README: all listed values are machine-learned estimates of what the stated method would give and should not be cited as calculations or measurements. Some random noise has been added.

[ML-r2SCAN] The segregation energy (negative when the best interface site is more stable than a site inside the semiconductor) for Ti at an interstitial site at the buried interface of NbIr (relaxed from COD 2310164)-covered Si(110) (remark: an idealized interface) is -2.2 eV.
Within the ML-r2SCAN+rVV10 approximation, the relaxed film-substrate work of separation for an overlayer of NiAl(110) on rock salt-type ZrC(001) with 4.5 F atoms per square nanometre at the buried interface (remark: this method has passed no lab check, and failed one on pairs that react) takes the value 1.3 J/m2.
Within the ML-HSE06 approximation, the interstitial detachment energy (cost of moving the added interstitial far from the cluster, all species neutral) for germanium containing an extra Co atom between lattice sites attached to the vacancy-dopant cluster As3V takes the value 2.7 eV.
Note that the ML-HSE06 pairwise binding energy for monolayer WS2 with an adsorbed Nb atom sitting right next to an added Pd atom on top of the layer (remark: all defects neutral) is about 1.1 eV.
For a film of TiN(001) on Al-ended V2AlC(0001) (211 MAX structure) with 4.6e14 atoms/cm² of H at the interface (remark: not checked against measurements), we find the ML-r2SCAN work of separation (relaxed separated slabs minus the joined interface, per unit area, with the impurity on its preferred side) to be 0.8 J/m².
At the ML-r2SCAN level, the work of adhesion (energy per area to part the interface into relaxed surfaces, leaving the impurity where the energy is lower) for Rh(001)/La2O3(0001) (A-type sesquioxide structure) with an amount of Cl equivalent to 1/2 ML between film and substrate (remark: not checked against measurements) is 0.4 J/m².
What does ML-r2SCAN give for the segregation energy of the Al interstitial at the interface of Mo3P on Si(111) (remark: an idealized interface)? -2.7 eV.
If ML-HSE06 is used for interstitial Cr trapped by the Si2V cluster in Ge (Fd-3m), the resulting capture energy (drop in energy on adding one neutral interstitial to the neutral cluster) is 3.7 eV.
In the case of substitutional S at the interface that Si(111) forms with ZrMo2 (remark: an idealized interface), the segregation energy (dopant energy at the best interface site minus that inside the semiconductor) from ML-r2SCAN is -2.3 eV.
